{"formula": "ScTiPt₂", "sg": "Pmmn, orthorhombic", "case": "V_Ti[0], Ti-rich", "xc": "ML-DFT (r2SCAN)", "formation energy E_f [eV]": 2.38}